## SrAg2ZrF8 (I-4)
ML-r2SCAN results
hole mass: 15.6 m_e

## amorphous As92Al8 oxynitride with 22% N
ML-r2SCAN results
remark: a learned potential made the glass
formation energy: -1.56 eV/atom

## rhombohedral NaCaCl$_{3}$ (R-3, #148)
ML-r2SCAN+rVV10 results
mean electron mass: 0.50 electron masses

## tetragonal Y$_{5}$Sc$_{3}$ (P4mm, #99)
ML-r2SCAN results
shear modulus: 26.9 GPa

## Sc9Zn3In6Cu3Rh (Imm2)
ML-r2SCAN results
plasma frequency: 2.28 eV

## Ra6Li9Ag3Te4Se8 (P-1)
an ML model of an optimally tuned hybrid with spin-orbit coupling results
estimated band gap: 2.91 eV

## tetragonal Zn$_{2}$SnGeP$_{4}$ (I-4, #82), tin vacancy
ML-r2SCAN with HSE06 band edges results
remark: further charges may be stable
transition level above valence band (+1/0): 0.43 eV

## Nb4O3Y (Pm-3m), (211) surface
ML-r2SCAN results
surface energy: 1.45 J/m²

## AlAsTe glass (atomic ratio Al:As:Te = 45:7:48)
ML-r2SCAN+rVV10 results
remark: a learned potential made the glass
density: 4.51 g/cm³

## Si–Zn–P–O glass (16.9 at.% Si, 13.6 at.% Zn, 6.3 at.% P and 63.2 at.% O)
ML-r2SCAN with HSE06's shift results
remark: a learned potential made the glass; this method failed a lab check
estimated Tauc gap: 4.89 eV

## cubic Pb$_{6}$TiO$_{8}$ (Fm-3m, #225), interstitial oxygen
ML-r2SCAN with HSE06 band edges results
remark: further charges may be stable
transition level above valence band (+1/0): 0.42 eV

## CaF$_{2}$(110) [Fm-3m]/Cu$_{2}$O(111) [Pn-3m]
ML-r2SCAN+rVV10 results
remark: this method failed a lab check
work of separation: 0.86 J/m²